Note: every value here is a machine-learned estimate of the named method's result; none was calculated or measured. Some random noise has been added.

The ML-predicted HSE pairing energy for neutral defects (positive means attraction) for Bi on C's site next to Mg on C's site in C (Fd-3m) is about 7.7 eV.
Based on ML-predicted HSE, the pairing energy for neutral pair from neutral constituents (positive means attraction) for the Ni_i-Sb_O associate in monoclinic gallium(III) oxide is estimated at 2.1 eV.
For a complex of an extra titanium atom on the monolayer and magnesium substituting for Mo at nearest-neighbour separation in 1L MoSe<sub>2</sub>, the ML-predicted HSE pairing energy (isolated neutral defects minus neutral pair, positive if bound) is 2.53 eV.
ML-predicted HSE puts the binding energy (positive if they attract) (between neutral defects) for a silicon vacancy next to silicon-site cobalt in 3C-silicon carbide (No. 216) at 1.36 eV.
At the ML-predicted HSE level, the E_b for neutral defects (> 0 is attractive) for the Li(W)–C(W) center in 2H-WS2 is about 1.5 eV.
Q: What is the ML-predicted HSE binding energy (positive if they attract) (between neutral defects) for Li on Hf's site next to P on O's site in monoclinic HfO2 (P21/c)? A: 5.3 eV.
